Surrogate-model predictions

a R-3m CuCrO$_{2}$(01-12)/I4/mmm Ba$_{2}$SnO$_{4}$(001) stack was studied in ML-estimated r²SCAN+rVV10, where its work of separation equals 0.9 J/m².
P4/mmm CoPt(100) on I41/a BaWO4(101) was studied in ML-estimated r²SCAN+rVV10 (remark: this method failed a lab check: work of separation), where its work of separation equals 0.7 J/m².
a C2/m AlNbO$_{4}$(001)/Fm-3m PbF$_{2}$(111) stack was studied in ML-estimated r²SCAN+rVV10, where its work of separation equals 0.8 J/m².
Within ML-estimated r²SCAN+rVV10, Fm-3m SrO(100) on I4/mmm Ba2SnO4(001) is found to have a work of separation of 0.5 J/m².